Calculated results with some random noise added

| Crystal | Space group | System | Method | Result |
|---|---|---|---|---|
| HfO2 | Pca21 | C on O's site next to Ta on Hf's site | approximate hybrid DFT (HSE06) | (3+/−) thermodynamic transition level above the valence band edge 2.85 eV |
| m-zirconium oxide | - | pair made of gallium on the zirconium site and nitrogen on the oxygen site | approximate hybrid DFT (HSE06) | (4+/3+) thermodynamic transition level above the valence band edge 0.39 eV |